# Machine-learning estimates for possibly hypothetical materials (not first-principles results)

BAsO4 in P3121, N on O's site; ML-DFT-HSE06 (remark: further charges may be stable); transition level ε(0/−) measured down from the CBM 3.27 eV
CuBTeS in Cc, Te vacancy; ML-DFT-HSE06 (remark: further charges may be stable); transition level ε(0/−) measured down from the CBM 1.05 eV